1. TiTlB (Cmcm): ML-DFT-r2SCAN plasma frequency 4.49 eV
2. YMg3Ga2 (Immm): ML-DFT-r2SCAN plasma frequency 3.26 eV
3. BaCu2Al3 (P-62m): ML-DFT-r2SCAN plasma frequency 4.29 eV
4. Mo3Re (Pm-3n): ML-DFT-r2SCAN plasma frequency 5.24 eV
5. orthorhombic Hf3Pd4Ge2Sn2 (Immm): ML-DFT-r2SCAN plasma frequency 1.68 eV
6. hexagonal VHfPd6 (P-6m2): ML-DFT-r2SCAN plasma frequency 2.86 eV
7. orthorhombic TaRu3P2 (Pmc21): ML-DFT-r2SCAN plasma frequency 1.82 eV
8. orthorhombic LiAc2Ge3 (Fmmm): ML-r²SCAN+rVV10 plasma frequency 2.44 eV
9. tetragonal In3GeTe4 (I4/mmm): ML-r²SCAN+rVV10 plasma frequency 4.94 eV
10. monoclinic YTcGa11 (C2/m): ML-DFT-r2SCAN plasma frequency 4.12 eV
11. tetragonal Cu2Rh9Al (P4/mmm): ML-DFT-r2SCAN plasma frequency 4.95 eV
12. Ba3RuAg2 (Cmmm): ML-DFT-r2SCAN plasma frequency 2.72 eV
13. Sm3TaNb2B12 (R-3m): ML-DFT-r2SCAN plasma frequency 3.48 eV
14. La4Ni2C (C2/m): ML-DFT-r2SCAN plasma frequency 2.61 eV
15. rhombohedral Ca4Cd3Pb (R32): ML-r²SCAN+rVV10 plasma frequency 3.38 eV
16. La4GeSb2Te (P2/m): ML-r²SCAN+rVV10 plasma frequency 1.29 eV
17. YbPtIn (P-62m): ML-DFT-r2SCAN plasma frequency 3.15 eV
18. orthorhombic Cs2CoZn4 (Amm2): ML-DFT-r2SCAN plasma frequency 2.03 eV
19. Y12Ni5Al (Immm): ML-DFT-r2SCAN plasma frequency 1.61 eV
20. rhombohedral Nb7Zn6 (R-3m): ML-DFT-r2SCAN plasma frequency 2.53 eV
21. orthorhombic FePd4Pt3 (Pmmn): ML-DFT-r2SCAN plasma frequency 4.65 eV
22. orthorhombic CeRu2Si2 (C2221): ML-DFT-r2SCAN plasma frequency 2.05 eV
23. orthorhombic MnVCo2Si2 (Pmn21): ML-r²SCAN, from the Fermi surface average plasma frequency 1.33 eV
24. trigonal SrHf4Al2Zn10 (P3m1): ML-DFT-r2SCAN plasma frequency 2.67 eV
25. tetragonal CeCd (P4/mmm): ML-DFT-r2SCAN plasma frequency 3.29 eV
26. tetragonal ZrFe2P2 (I4/mmm): ML-DFT-r2SCAN plasma frequency 3.85 eV
27. orthorhombic V12GaSi3 (Pmmm): ML-DFT-r2SCAN plasma frequency 2.69 eV
28. orthorhombic V3WMo8 (Immm): ML-DFT-r2SCAN plasma frequency 6.75 eV
29. La3Al3Si2 (Cmcm): ML-DFT-r2SCAN plasma frequency 2.42 eV
30. tetragonal Sr2MgZr15Cu3Bi3As4 (P-4m2): ML-DFT-r2SCAN plasma frequency 2.44 eV
31. cubic Sc2CoZn (Fm-3m): ML-DFT-r2SCAN plasma frequency 4.14 eV
32. orthorhombic TiIr2Al3 (Pmc21): ML-DFT-r2SCAN plasma frequency 2.81 eV